According to ML-r²SCAN with HSE06 band edges, Ge(100) with a ScIr overlayer (remark: this method failed a lab check) has a p-type Schottky barrier of 0.31 eV.
At the ML-r2SCAN level, orthorhombic InYCo2 (space group Amm2) shows an elastic stiffness constant C66 of 59.0 GPa.
At the ML-r2SCAN level, orthorhombic Fe3CrB4 (space group Amm2) shows an electronic density of states N(EF) with SO coupling of 0.445 per eV per atom.
At the ML-r²SCAN+U shifted to the HSE06 gap level, monoclinic RbTiP2O7 (space group C2) shows a direct-transition absorption coefficient α(589 nm) of 0.0 per μm.
According to ML-r²SCAN+U, PbSnF4 (space group P4/nmm) (at 300 K) has a phonon thermal conductivity (κph) of 1.19 W/m-K.
According to ML-r2SCAN, tetragonal Sr2Au4Zn2Si (space group I4/mmm) has a visible light transmittance of a 10 nm film of 32.6 %.
At the ML-r2SCAN level, monoclinic Ba9Sr3Mg3In4Ir (space group Cm) shows a TD of 139 K.
At the ML-r2SCAN level, La8NSe3O3 (space group R-3m) shows an ε2 at 1.25 eV excluding the intraband (Drude) term of 16.8.
At the ML-r²SCAN shifted to the HSE06 gap level, cubic Mg2HfO4 (space group Fd-3m) shows a refractive index at 589 nm of 1.83.
At the ML-r²SCAN with HSE06 band edges level, N_S in trigonal Mg5Sc2Te2S6 (space group P3m1) (in the growth that favours it most) (remark: further charges may be stable) shows a formation energy at the VBM for charge state -1 of 1.52 eV.
According to ML-HSE06, cubic HfVRhAl (space group F-43m) has a predicted band gap including spin-orbit coupling of 1.08 eV.
According to ML-r2SCAN, hexagonal Ta15V21RuPt7 (space group P-6m2) has a ρ0λ product of 19.5 ×10⁻¹⁶ Ω m².
According to ML-r2SCAN, rhombohedral Ti7BCl12 (space group R3) (at 300 K) has a CV/V of 1.73 MJ/(m³ K).
According to ML-r2SCAN, tetragonal TaRh2Ir (space group I41/amd) has a transverse acoustic velocity of 3.24 km/s.
According to ML-r²SCAN+U, monoclinic BeMn3(P2O7)2 (space group C2/c) has an atomic volume of 11.4 Å³/atom.
According to ML-r²SCAN+U, tetragonal Sr2HfSbO6 (space group I4/mmm) has an upper limit of the phonon spectrum of 787 cm-1.
At the ML-r²SCAN with HSE06 band edges level, diamond(100) with a VAu2 overlayer (remark: this method failed a lab check) shows a p-type Schottky barrier of 1.16 eV.
At the ML-r²SCAN+rVV10 shifted to the HSE06 gap level, monoclinic K2U3S8 (space group C2/m) shows an optical anisotropy Δn in the long-wavelength limit of 0.65.
According to ML-r²SCAN with HSE06 band edges, Cl_O in monoclinic Ca5SrO6 (space group C2/m) (in the growth that favours it most) (remark: further charges may be stable) has a formation energy at the VBM for charge state +1 of -2.24 eV.
According to ML-r²SCAN+rVV10, C4H4S6Pb (space group P212121) has a predicted slope of Eg versus the natural logarithm of volume of 0.90 eV.
According to ML-r2SCAN, tetragonal La2Pt4BiAs3 (space group P-4m2) has an ε2 at 0.5 eV excluding the intraband (Drude) term of 57.
At the ML-r2SCAN level, orthorhombic Ca9Pr2In13Ir8 (space group Cmmm) shows an elastic modulus (E) of 83 GPa.
At the ML-r²SCAN with spin–orbit coupling level, monoclinic LiLa3SnS7 (space group C2) shows a r2SCAN-calculated gap including spin-orbit effects of 2.42 eV.
According to ML-r²SCAN+rVV10, rhombohedral CsLuS2 (space group R-3m) has a ⟨ωph⟩ of 155 cm-1.